{"compound": "Mn4Y3MgBaK3O16", "space_group": "P2_1/m, No. 11", "method": "ML-r²SCAN", "shear modulus of elasticity [GPa]": 70}